Surrogate-model predictions

- cubic Sc2O3, N substituting for O beside a Fe atom occupying a Sc site: surrogate HSE06 (remark: shallow levels aren't counted) thermodynamic -1/-2 level above the valence band 3.79 eV
- monoclinic ZrO2, Ba_Zr-Cu_Zr complex: ML-HSE06 complex binding energy for total charge -3 0.95 eV
- A-lanthanum(III) oxide, La-site Lu complexed with a vanadium interstitial defect: surrogate HSE06 binding energy of the complex for Fermi level at the conduction band minimum (isolated defects minus complex) 0.25 eV
- rutile GeO2 (P42/mnm), nearest-neighbour configuration of a single F atom replacing O and the W_Ge substitutional defect: ML-predicted HSE06 charge-neutral pair binding energy 0.34 eV
- wurtzite GaN, complex of barium on the gallium site and a zinc atom occupying a gallium site: ML-HSE06 binding energy (positive if they attract) (Ba_Ga(+1) + Zn_Ga(0) → Ba_Ga–Zn_Ga(+1)) 0.78 eV
- bixbyite In2O3 (Ia-3), Li at an interstitial site and Al substituting for In on neighbouring sites: ML-HSE06 binding energy (positive if they attract) (Al_In(0) + Li_i(+1) → Al_In–Li_i(+1)) 0.2 eV
- C (Fd-3m, No. 227), vanadium at a substitutional site complexed with a lithium interstitial: ML-predicted HSE (remark: shallow levels aren't counted) (+1/0) level relative to the valence band maximum 2.57 eV
- CuAu-type InGaAs2, C at a site normally held by In as a nearest neighbour of one Te atom in place of a host As atom, an ordered alloy: ML-HSE06 association energy for C_In(+1) + Te_As(+1) → C_In–Te_As(+2) -0.13 eV
- hafnon, HfSiO4, complex of a vacant Hf site and Lu occupying one Si site at nearest-neighbour separation: estimated HSE06 (remark: shallow levels aren't counted) E_C − ε(-4/-5) 4.15 eV
- Al2O3, Nb atom at an interstitial site in charge state +2, θ-phase: ML-r2SCAN migration enthalpy 1.09 eV
- β-Ga2O3, Br on the O sublattice and S substituting for O on neighbouring sites: ML-predicted HSE06 complex binding energy, Br_O(+1) + S_O(+2) → Br_O–S_O(+3) -0.33 eV
- wurtzite BeO (P63mc), Hf-on-Be substitution as a nearest neighbour of Ge substituting for Be: ML-HSE06 (remark: shallow levels aren't counted) +4/+2 thermodynamic level (from VBM) 3.6 eV
- NiSi2, Pd_Si + V_Si complex, fluorite-type: ML-estimated r2SCAN migration barrier 1.69 eV
- hcp Ti, F_Ti with a neighbouring V_Ti: ML-predicted r2SCAN diffusion barrier 1.17 eV
- zincite (ZnO), 1NN complex of C on the O sublattice with a single Cl atom replacing O: ML-estimated HSE06 binding energy with the Fermi level at mid-gap 0.23 eV
- bulk 2H-WS2, complex of Sn replacing a W atom and Ti in place of one W atom: ML-estimated HSE06 binding energy for E_F pinned at the valence band's top 0.05 eV
- tetragonal SnO, first-neighbour pair formed by the V_Sn defect and C occupying one O site: ML-HSE06 (remark: shallow levels aren't counted) thermodynamic +3/+2 level above the valence band 0.36 eV
- wurtzite AlN, O interstitial next to Na at an interstitial site: estimated HSE06 binding energy associated with Na_i(+1) + O_i(0) → Na_i–O_i(+1) 0.56 eV
- zinc-blende AlAs, Ga-on-As substitution and interstitial Fe on neighbouring sites: ML-predicted HSE06 binding energy (attraction positive) for Ga_As(-2) + Fe_i(0) → Ga_As–Fe_i(-2) 0.35 eV
- quartz (SiO2) (P3221), first-neighbour pair formed by one N atom in place of a host O atom and a vacancy left by a missing Si atom: ML-HSE06 (remark: shallow levels aren't counted) +1/0 charge-state transition energy above the VBM 2.85 eV
- 4H-SiC, one Sn atom in place of a host Si atom and an interstitial C atom side by side: ML-estimated HSE06 association energy for Sn_Si(0) + C_i(-2) → Sn_Si–C_i(-2) -0.05 eV
- m-HfO2, complex of substitutional Li on the Hf sublattice and a Ti atom occupying a Hf site: surrogate HSE06 stabilization energy of the pair in Li_Hf(+1) + Ti_Hf(0) → Li_Hf–Ti_Hf(+1) 0.29 eV
- orthorhombic Si2N2O, Nb on Si's site next to a vacancy of N: surrogate HSE06 energy gain upon Nb_Si(+1) + v_N(+1) → Nb_Si–v_N(+2) 0.22 eV
- rock-salt MgO, Hf-on-Mg substitution with Ti occupying one Mg site as its nearest neighbour: ML-estimated HSE06 stabilization energy of the pair in Hf_Mg(+2) + Ti_Mg(+2) → Hf_Mg–Ti_Mg(+4) -1.68 eV
- zinc-blende GaP (F-43m), Al on the Ga site next to interstitial Cr: estimated HSE06 (remark: shallow levels aren't counted) ε(+2/+1) − E_V 0.16 eV
- β-Si3N4, O_N-Na_i pair: estimated HSE06 binding energy (positive if they attract) (O_N(+1) + Na_i(+1) → O_N–Na_i(+2)) -0.89 eV
- diamond cubic Si, complex of indium replacing a silicon atom and oxygen on the silicon site: estimated HSE06 (remark: shallow levels aren't counted) ε(0/-1) above the valence band maximum 0.99 eV
- ZnTe (F-43m), F_Te–V_Te pair with charge +3, zinc-blende: surrogate r2SCAN migration energy 1.38 eV
- zinc-blende GaAs, Al on Ga's site next to W on Ga's site: surrogate HSE06 binding energy for all-neutral constituents 0.05 eV
- tetragonal SrTiO3, Ba substituting for Ti paired with C in place of one O atom: ML-predicted HSE06 complex binding energy with E_F at mid-gap 1.52 eV
- zinc-blende ZnS, La atom at an interstitial site with charge +3: ML-r2SCAN migration barrier 1.24 eV
- diamond-cubic Ge (Fd-3m), Zn_Ge substitutional defect immediately neighbouring Cl on the Ge sublattice: ML-HSE06 (remark: shallow levels aren't counted) ε(+1/0) − E_V 0.57 eV